These calculated values have been blurred a little, so none is exact

Calculations on the gold-vacancy pair (AuSi–VSi) in silicon (Si) with approximate HSE06 yield an E_b (neutral pair from neutral constituents, isolated defects minus complex) of 3.48 eV. Calculations on the aluminum-sodium pair (Al_Si–Na_i) in quartz (silicon dioxide) in P3221 with approximate HSE06 yield an E_b (neutral pair from neutral constituents, isolated defects minus complex) of 7.45 eV. Calculations on the aluminum-fluorine pair (Al_Hf–F_i) in monoclinic hafnium dioxide in P21/c with approximate HSE06 (remark: Al_Hf–F_i(0) can rearrange into a lower defect; Al_Hf–F_i can rearrange into a lower defect) yield an ε(0/2-) − E_v of 2.46 eV. Calculations on the aluminum-silicon pair (AlZr–SiHf) in HZO (HfZrO4) in Pc (alloy in an ordered configuration) with approximate HSE06 (remark: some electrons of Al_Zr–Si_Hf(-2) may be the host's own) yield an ε(-/2-) − E_v of 5.17 eV.